Estimates, from a fitted model

ML-estimated incompressibility [gigapascals]:
ZrMoFe0.92Co0.08, 169
Rb2H5NO6, 18.5
Mn2Nb4H2C5Se2, 134
Cd4Ta2O9, 146
Cr0.81Fe0.19 (space group No. 229), 186
Nb2Fe17, 158
Yb2Mn3Cd4Sb4P, 52
Zr5NiAl3 (space group No. 193), 108
Yb2Co4P3 (space group P-62m), 156
MnNiMo3O8, 154
BaVO2N, 62
TbFe4O12, 100
C6I, 43.4
Mn2Os2O7, 174
Dy0.8Ca0.2MnO3, 183
CeCu2P2, 96
lanthanum gadolinium oxide, 135
BaY1.3Cd11.7, 51
V2Nb, 185
AlNO3, 55
Ni2Nb5Ta4C5, 260
FeBiO2Br, 52
Sr3YAl3MoN8, 110
AlCo2Bi3P2, 83
Cr3Sn7, 68
Sn0.05Ge0.95O2, 109
NaMgO2, 91
CrF6, 11.2
HoNb2C, 144
TaAsPd2, 180
In0.0315Fe1.0185Se, 31.4
NaNb4Tl3V0.06P1.94O17, 70